Formula, Method, γ_int [J/m^2]
Pt3Si on SiGe(001), ML-r2SCAN, -0.23
InGaAs₂(001)–NiGe interface, ML-r2SCAN, 1.09
ErAs on CdSe(000-1), ML-r2SCAN, -0.52
AlP(110)–PtSi interface, ML-r2SCAN, 0.80